Estimates, from a fitted model

Columns: ML-estimated highest optical phonon frequency [cm⁻¹]; ML-estimated melting point [kelvins]; ML-estimated ΔH_f [eV/at.]; ML-estimated coefficient of linear thermal expansion [10⁻⁶/K]; ML-estimated thermal conductivity [W/(m K)]
SrGa2Ti2 | 251 1456 -0.38 13.4 4.79
AlTlSiS4 | 642 1053 -1.00 14.9 0.99
LuPt2Al3 | 371 1959 -1.05 10.3 25.2
Pr5Ge3O13 | 792 2009 -3.13 7.8 2.99
C2KRh | 1860 1172 0.08 17.9 8.4
Sb0.13Mo0.87S2 | 486 1409 -0.83 8.7 16.2
CoF6Te | 599 707 -2.13 23.7 1.14
Tb3S2 | 260 2170 -1.82 11.9 12.6
AlGeTe | 402 1163 -0.43 9.6 10.4
iridium(VI) oxide (IrO3) | 756 1229 -0.60 7.9 28.8
RhGaTe | 247 1309 -0.60 11.3 6.1
Ba2Mg0.9Hg0.1MoSe6 | 347 1283 -1.35 15.6 0.60
tin monocarbide (SnC) | 644 1450 0.49 4.3 161
KCr2GaO8 | 966 1024 -1.88 19.3 3.04
HgSb2C2 (I-42d) | 928 796 0.65 10.6 5.9
K4Na3Hf2F15 | 563 1110 -3.55 26.5 1.26